Estimates, from a fitted model

Table. ML-estimated linear thermal expansion coefficient [×10⁻⁶ K⁻¹].
NaEu(WO4)2: 10
Cs6InSb3: 32
Ni0.6Ba0.4O: 12
Cs3Na(WO4)2: 29
strontium lanthanum tantalum oxide (Sr₂LaTaO₆): 9
Mo0.72V0.28: 6.4
Er₂BiBr₃Cl₆: 23
zinc copper platinum oxide (ZnCuPtO₄): 8
Lu8CuRe2Ge6O32: 5.9
Pd-Ir compound Pd₀.₂₁Ir₀.₇₉: 7.3
zirconium hafnium nitride (Zr₀.₆Hf₀.₄N₀.₉₃₅): 7.8
Y2S0.3O2.7: 10
strontium cerium gadolinium oxide (SrCe₀.₇Gd₀.₃O₂.₉₂₅): 9
Ta-Fe compound Ta₅Fe: 6.9
Al3Ba4IO8: 11
Rh2Mn0.69Sb1.31: 11
nickel oxide (Ni₂O): 13
copper silicide (Cu₂Si) [P-3m1, no. 164]: 16
nickel copper oxide (Ni₀.₀₄Cu₀.₉₆O): 10
MnLaCuO4: 11
europium gadolinium telluride (EuGd₂Te₄): 13
titanium ruthenium oxide (Ti₃RuO₈) [Pbcn, no. 60]: 7.9
potassium gallium telluride (KGaTe₂): 27
CoAlTeO₆ [P4₂nm, no. 102]: 5.9